Properties predicted by machine learning (not first-principles results):

We ran ML-r2SCAN meta-GGA on the (012) surface of Mg2CdAs2 (Ibca) and found that its E$_{vac}$ − E$_{VBM}$ is 4.47 eV.